compound & theory & remark & equilibrium wetting angle θ$_{eq}$ [degrees] \\
\hline
Pt (001) on top of Ti-terminated Ti$_{5}$Si$_{3}$ (0001) & ML-r²SCAN+rVV10 & this method failed a lab check & 2 \\